# Predictions of a model fitted to DFT for real and hypothetical materials (not calculations)

ML-HSE06 predicts that amorphous Si6As24Sb4Te15Se51 (at.%) (remark: a learned potential made the glass) has an estimated gap without tail states of 1.98 eV.

ML-r²SCAN gives amorphous Y0.53Si0.41Ti0.06O1.44N0.2 (remark: a learned potential made the glass) an estimated gap with tail states of 3.12 eV.

ML-r²SCAN gives amorphous Al79Si13La8 oxide (remark: a learned potential made the glass) an estimated gap with tail states of 4.19 eV.

ML-r2SCAN+D3 gives amorphous As25Sb37Se38 (at.%) (remark: a learned potential made the glass) an estimated gap without tail states of 1.23 eV.

ML-HSE06 gives amorphous (Al2O3)0.538(MgO)0.354(GeO2)0.108 (remark: a learned potential made the glass) an estimated gap with tail states of 4.88 eV.

ML-r2SCAN+D3 predicts that amorphous Si66Ge4Ga30 (remark: a learned potential made the glass) has an estimated gap without tail states of 1.73 eV.

ML-HSE06 gives amorphous As10Sb16Te74 (at.%) (remark: a learned potential made the glass) an estimated gap without tail states of 1.12 eV.

ML-r2SCAN+D3 gives amorphous Ga30Ge6Te15Se49 (at.%) (remark: a learned potential made the glass) an estimated gap without tail states of 1.57 eV.

ML-HSE06 gives amorphous Al49Si28Y23 oxide (remark: a learned potential made the glass) an estimated gap with tail states of 5.54 eV.

ML-r²SCAN predicts that amorphous Si0.49La0.45Ti0.06O1.25N0.35 (remark: a learned potential made the glass) has an estimated gap with tail states of 2.89 eV.

ML-HSE06 predicts that amorphous Ge4Si3Sb52Se41 (at.%) (remark: a learned potential made the glass) has an estimated gap without tail states of 1.46 eV.

ML-HSE06 gives amorphous Sb59Al39Mg2 oxide (remark: a learned potential made the glass) an estimated gap with tail states of 3.81 eV.